Throughout this document, values are a machine-learned model's estimates of what the named functional would produce, not calculations or measurements. Some random noise has been added.

The surrogate DFT-r2SCAN result for the work of separation after relaxation of Fe(110) deposited over 5.0e14 atoms/cm² of nitrogen on NiGe(210) (remark: not checked against measurements) is 2.3 J/m².
The association energy (energy released on pairing) for neutral pair from neutral constituents that surrogate DFT-HSE06 assigns to an antimony–gallium defect pair (SbMg–GaMg) in rock-salt MgO is 1.0 eV.
Modelling Pd on Sc's site next to interstitial Hf in cubic Sc2O3 (Ia-3) with surrogate DFT-HSE06, one finds that the binding energy (neutral pair from neutral constituents, energy cost of separating the pair) is 6.2 eV.
The surrogate DFT-HSE06 number for the binding energy of the added interstitial of Si containing tungsten at an interstitial site attached to a complex of one vacancy and three As on adjoining lattice sites (remark: all defects neutral) is 2.3 eV.
The association energy for neutral pair from neutral constituents (isolated defects minus complex) obtained with surrogate DFT-HSE06 for Hf on Si's site next to Y on Ge's site in zinc-blende SiGe (F-43m, an ordered alloy) is 2.38 eV.
In surrogate DFT-HSE06, the binding energy (positive if they attract) (between neutral defects) associated with a defect pair of interstitial chromium and the zinc self-interstitial in indium gallium zinc oxide (No. 10, chemically ordered alloy) is about -0.8 eV.
At the surrogate DFT-r2SCAN level, the segregation energy (final minus initial energy as the dopant leaves the semiconductor interior for the best interface site) for an interface between RhGa (relaxed from COD 1540930) and Si(111) containing interstitial niobium (remark: an idealized interface) is about -2.31 eV.
Surrogate DFT-HSE06 | ML WS₂ containing an adsorbed chromium atom and calcium at a site normally held by W as nearest neighbours | complex binding energy (sum of the two neutral formation energies minus that of the neutral pair) | about 4.5 eV
With exchange and correlation described by surrogate DFT-HSE06, the neutral-interstitial binding energy for interstitial silver trapped by a single AsV defect in germanium is about 3.68 eV.
The predicted interface segregation energy for hydrogen at an interstitial site at the interface that Si(110) forms with La (fcc) (remark: an idealized interface), using surrogate DFT-r2SCAN, is -1.7 eV.
Result for Li on B's site next to interstitial N in BN (F-43m), surrogate DFT-HSE06 level, binding energy (positive = bound) for neutral pair from neutral constituents: 1.9 eV.
The surrogate DFT-r2SCAN functional places the work of separation (relaxed, with the impurity staying on whichever surface gives the lower energy) for the La(111)/W-terminated WC(0001) interface with an amount of fluorine equivalent to 1.14 ML (remark: not checked against measurements) at 2.0 J/m².
The table lists the surrogate DFT-HSE06 interstitial binding energy (relative to the existing neutral cluster and a distant neutral interstitial, positive if bound) for the MgV complex in diamond-cubic Ge (Fd-3m) after capturing one niobium atom in an interstitial position as about 2.6 eV.
The surrogate DFT-HSE06 number for the E_b for neutral defects (positive = bound) of Ru at an interstitial site adjacent to the Zn self-interstitial in zinc(II) oxide is about 0.7 eV.
Within surrogate r2SCAN+rVV10, the relaxed separation work for Au(111) deposited over 2.1e14 titanium atoms per square centimetre on Pd-terminated PdCoO₂(0001) (remark: this method has passed no lab check, and failed one on pairs that react) comes to 3.42 J/m².
Checked the surrogate DFT-r2SCAN segregation energy (negative when the best interface site is more stable than a site inside the semiconductor) for interstitial silver in the interfacial region of a-Sc₀.₈Y₀.₂O₁.₅/Si(100) (remark: an idealized interface; a learned potential made the glass) and got -1.0 eV.
For reference, the surrogate DFT-r2SCAN energy of segregation (dopant at the optimal interface site minus dopant in the semiconductor) for Y₅Ge₃ on Si(111) with interstitial niobium at the interface (remark: an idealized interface) is -1.74 eV.
The surrogate DFT-r2SCAN data give the separation energy per unit area (after relaxation, impurity kept on the side that minimizes the energy) for CoSi₂(111) coated with CuZn(110), with carbon at a dose of 1.2e15 cm^-2 at the boundary (remark: not checked against measurements) as 1.0 J/m².
